Estimates from a network trained on simulations for real and hypothetical materials:

ML-HSE06 predicts that the Ga self-interstitial in monoclinic Rb3Ga2As3 (rubidium gallium arsenide) (P21/m) (remark: further charges may be stable) has a transition level above valence band (0/-1) of 1.21 eV. ML-r²SCAN predicts that niobium in aluminum at 900 K has a free energy of segregation to grain boundaries of -0.36 eV. ML-r2SCAN+rVV10 with HSE06 band edges gives a cubic CoGa(110) contact to trigonal GaAsO4(01-12) (remark: this method failed a lab check) an electron barrier of 1.21 eV. ML-r²SCAN gives cubic ZrCu2Al intermetallic (Fm-3m) (remark: without LO-TO splitting) a highest zone-center phonon of 270 cm⁻¹. ML-r²SCAN predicts that a (-211)-oriented surface of triclinic Ca7Gd14Ti7Sb2O45 (P-1) has a surface energy of 1.03 J/m². ML-r²SCAN gives Th3Be2ZnSi3S15 (P21/c) an electronic permittivity of 6.13. ML-r²SCAN gives hexagonal CaRh6Si3Sb (P-6m2) a formation energy of -0.84 eV per atom. ML-r2SCAN+rVV10 with HSE06 band edges predicts that a Hf dopant on an As site in monoclinic Ge2SiAs3 (C2/m) (growth conditions most conducive to defect formation) (remark: further charges may be stable) has a formation energy with Fermi level in mid gap of 3.45 eV.